Machine-learning estimates, not calculations

[ML-predicted r²SCAN+rVV10] cubic TiRu (110)/hexagonal Ti2AlC (0001) interface: work per unit area to separate the interface into two free surfaces = 4.69 J m-2
[ML-predicted r²SCAN+rVV10] Fm-3m TiC(100) on I4/mmm Mn2Au(001): work per unit area to separate the interface into two free surfaces = 2.65 J m-2
[ML-predicted r²SCAN+rVV10] tetragonal Nb5Te4 (100)/γ-Sr2GeSe4 (100) interface (remark: this method failed a lab check: work of separation): work per unit area to separate the interface into two free surfaces = 0.55 J m-2
[ML-predicted r²SCAN+rVV10] hexagonal Be (10-10)/cubic FeSi (100) interface (remark: this method failed a lab check: work of separation): work per unit area to separate the interface into two free surfaces = 3.58 J m-2
[ML-predicted r²SCAN+rVV10] tetragonal MoSi2 (001)/tetragonal LaCuOSe (101) interface (remark: this method failed a lab check: work of separation): work per unit area to separate the interface into two free surfaces = 1.4 J m-2
[ML-predicted r²SCAN+rVV10] tetragonal CuMnAs (001)/hexagonal PtSn (10-10) interface: work per unit area to separate the interface into two free surfaces = 2.23 J m-2
[ML-predicted r²SCAN+rVV10] cubic SrPd2 (111)/tetragonal CdAs2 (100) interface (remark: this method failed a lab check: work of separation): work per unit area to separate the interface into two free surfaces = 1.86 J m-2
[ML-predicted r²SCAN+rVV10] cubic Mo3Ga (110)/cubic NiAl (111) interface: work per unit area to separate the interface into two free surfaces = 4.52 J m-2
[ML-predicted r²SCAN+rVV10] tetragonal TaTe4 (100)/orthorhombic NbB (010) interface: work per unit area to separate the interface into two free surfaces = 2.83 J m-2
[ML-predicted r²SCAN+rVV10] P6/mmm NbAu2(11-20) on Cmcm Y3Ge4(001): work per unit area to separate the interface into two free surfaces = 2.6 J m-2
[ML-predicted r²SCAN+rVV10] cubic ScS (100)/cubic GaP (100) interface (remark: this method failed a lab check: work of separation): work per unit area to separate the interface into two free surfaces = 1.34 J m-2
[ML-predicted r²SCAN+rVV10] orthorhombic Nb2C (011)/D022 NbGa3 (001) interface: work per unit area to separate the interface into two free surfaces = 2.98 J m-2
[ML-predicted r²SCAN+rVV10] orthorhombic Pt2Ge3 (100)/cubic RbCaF3 (110) interface (remark: this method failed a lab check: work of separation): work per unit area to separate the interface into two free surfaces = 0.74 J m-2
[ML-predicted r²SCAN+rVV10] P21/c HfO2(111) on Pnma BiCuS2(001): work per unit area to separate the interface into two free surfaces = 0.66 J m-2
[ML-predicted r²SCAN+rVV10] cubic TiN (100)/tetragonal Th2N2Te (103) interface (remark: this method failed a lab check: work of separation): work per unit area to separate the interface into two free surfaces = 1.06 J m-2
[ML-predicted r²SCAN+rVV10] Fm-3m ScS(100) on P4/nmm NdOCl(001) (remark: this method failed a lab check: work of separation): work per unit area to separate the interface into two free surfaces = 0.41 J m-2
[ML-predicted r²SCAN+rVV10] cubic Laves phase HfMo2 (110)/monoclinic ScNbO4 (110) interface (remark: this method failed a lab check: work of separation): work per unit area to separate the interface into two free surfaces = 2.35 J m-2
[ML-predicted r²SCAN+rVV10] Pb (111)/Fe2P-structured Pd2Si (0001) (remark: this method has passed no lab check, and failed one on pairs that react): reversible work per unit area to separate the interface into two free surfaces = 1.75 J m-2
[ML-predicted r²SCAN+rVV10] hexagonal GaN (10-10)/trigonal CaMg2Bi2 (10-11) interface: work per unit area to separate the interface into two free surfaces = 0.94 J m-2
[ML-predicted r²SCAN+rVV10] C2/m TaSb2(10-1) on P63/mmc Er(0001): work per unit area to separate the interface into two free surfaces = 2.44 J m-2
[ML-predicted r²SCAN+rVV10] α-Al (100)/cubic TiIr3 (100) interface: work per unit area to separate the interface into two free surfaces = 6.41 J m-2
[ML-predicted r²SCAN+rVV10] tetragonal CdGeAs2 (110)/cubic TiNiSn (110) interface: work per unit area to separate the interface into two free surfaces = 2.5 J m-2
[ML-predicted r²SCAN+rVV10] La(111) on C-ended WC(0001) (tungsten carbide structure) (remark: this method has passed no lab check, and failed one on pairs that react): reversible work per unit area to separate the interface into two free surfaces = 5.26 J m-2
[ML-predicted r²SCAN+rVV10] Fm-3m LaBi(100) on P21/c Ba3P14(010) (remark: this method failed a lab check: work of separation): work per unit area to separate the interface into two free surfaces = 0.54 J m-2